ML-r2SCAN predicts that IrFeCd$_{2}$Cr (P4/mmm, no. 123) has a spin polarization of the current of 27 %.